formula & functional & remark & result \\
\hline
amorphous Mg75Si17Ti8 oxide & ML-r2SCAN meta-GGA & a learned potential made the glass & estimated band gap (tail states included) 3.47 eV \\
amorphous Sr49Si26Al25 oxide & ML-HSE06 hybrid DFT & a learned potential made the glass & estimated band gap (tail states included) 5.02 eV \\
Ga16Se84 glass & ML-HSE06 hybrid DFT & a learned potential made the glass & estimated bandgap energy with band tails omitted 1.86 eV \\
amorphous S65Ga8Se27 & ML-HSE06 hybrid DFT & a learned potential made the glass & estimated bandgap energy with band tails omitted 2.38 eV \\
52Ta2O5-35Sc2O3-13Al2O3 glass (mol%) & ML-HSE06 hybrid DFT & a learned potential made the glass & estimated band gap (tail states included) 4.87 eV \\
Ge18Sb15Si13Se54 glass & ML-r2SCAN+D3 & a learned potential made the glass & estimated bandgap energy with band tails omitted 1.60 eV \\
amorphous Te35Ge16Sb12S30Se7 & ML-r2SCAN+D3 & a learned potential made the glass & estimated bandgap energy with band tails omitted 1.37 eV \\
amorphous As38Si12Te50 & ML-r2SCAN+D3 & a learned potential made the glass & estimated bandgap energy with band tails omitted 1.14 eV \\
amorphous Ta60Si30Ni10 oxide & ML-r2SCAN meta-GGA & a learned potential made the glass & estimated band gap (tail states included) 3.68 eV \\
amorphous Y58Se42 oxide & ML-HSE06 hybrid DFT & a learned potential made the glass & estimated band gap (tail states included) 4.63 eV \\
amorphous Si78Y22 oxynitride with 29% N & ML-HSE06 hybrid DFT & a learned potential made the glass & estimated band gap (tail states included) 4.64 eV \\
amorphous Si39Mg30Al18La13 oxide & ML-HSE06 hybrid DFT & a learned potential made the glass & estimated band gap (tail states included) 5.51 eV \\
amorphous Si62Ta23Mg8Ti7 oxide & ML-r2SCAN meta-GGA & a learned potential made the glass & estimated band gap (tail states included) 3.45 eV \\
Ge48Sb6S26Te20 glass & ML-HSE06 hybrid DFT & a learned potential made the glass & estimated bandgap energy with band tails omitted 1.52 eV \\
As27Ge28S45 glass & ML-r2SCAN+D3 & a learned potential made the glass & estimated bandgap energy with band tails omitted 1.72 eV \\
Sb18Si6Se59Te17 glass & ML-HSE06 hybrid DFT & a learned potential made the glass & estimated bandgap energy with band tails omitted 1.59 eV \\
amorphous Si54Y46 oxide & ML-r2SCAN meta-GGA & a learned potential made the glass & estimated band gap (tail states included) 4.67 eV \\
Ge13Se87 glass & ML-r2SCAN+D3 & a learned potential made the glass & estimated bandgap energy with band tails omitted 1.71 eV \\
amorphous Ta54Si35Sr11 oxynitride with 28% N & ML-HSE06 hybrid DFT & a learned potential made the glass & estimated band gap (tail states included) 3.49 eV \\
As26Si39Se25Te10 glass & ML-r2SCAN+D3 & a learned potential made the glass & estimated bandgap energy with band tails omitted 1.61 eV \\
Ge26S74 glass & ML-HSE06 hybrid DFT & a learned potential made the glass & estimated bandgap energy with band tails omitted 3.18 eV \\
amorphous Ti61Y22Si17 oxide & ML-r2SCAN meta-GGA & a learned potential made the glass & estimated band gap (tail states included) 3.07 eV \\
49.7CaO-37.3SiO2-13Y2O3 glass (mol%) & ML-HSE06 hybrid DFT & a learned potential made the glass & estimated band gap (tail states included) 5.25 eV \\
amorphous Si23Ge8Se37Te32 & ML-HSE06 hybrid DFT & a learned potential made the glass & estimated bandgap energy with band tails omitted 2.01 eV \\
amorphous As91Ta6Ti3 oxide & ML-r2SCAN meta-GGA & a learned potential made the glass & estimated band gap (tail states included) 3.23 eV \\
amorphous As97Al3 oxynitride with 34% N & ML-HSE06 hybrid DFT & a learned potential made the glass & estimated band gap (tail states included) 3.21 eV \\
36.1La2O3-39.5SiO2-24.5MgO glass (mol%) & ML-r2SCAN meta-GGA & a learned potential made the glass & estimated band gap (tail states included) 4.29 eV \\
Sb34Se66 glass & ML-HSE06 hybrid DFT & a learned potential made the glass & estimated bandgap energy with band tails omitted 1.50 eV \\
As65S35 glass & ML-r2SCAN+D3 & a learned potential made the glass & estimated bandgap energy with band tails omitted 1.63 eV \\
Si0.6Sc0.35Ti0.05O0.97N0.57 glass & ML-r2SCAN meta-GGA & a learned potential made the glass & estimated band gap (tail states included) 2.54 eV \\
Ge18Bi13Te58Se11 glass & ML-HSE06 hybrid DFT & a learned potential made the glass & estimated bandgap energy with band tails omitted 1.36 eV \\
amorphous As41Sb13Te46 & ML-r2SCAN+D3 & a learned potential made the glass & estimated bandgap energy with band tails omitted 1.00 eV \\